Estimates, from a fitted model

For each compound: ML-estimated bulk modulus K [GPa]; ML-estimated volume per atom [Å³]; ML-estimated shear modulus [GPa]; ML-estimated Debye temperature [K]; ML-estimated melting temperature [kelvin]
Zn10.63Sn0.1872Co2.1528 | 112 13.9 51 344 950
FeCl0.98Br0.02O | 36.4 16.5 20.9 280 1000
NdSc4MnAsO7 | 137 13.3 68 473 2000
SrTi0.69Mn0.31O3 | 161 11.7 102 533 2100
HgCl0.1F1.9 | 87 14.6 15.3 175 790
Zn8Ge5 | 69 18.1 35.3 307 700
RbSe4 | 12.3 32 7.3 142 620
Si4S10Sn | 19.5 24 12.3 251 1100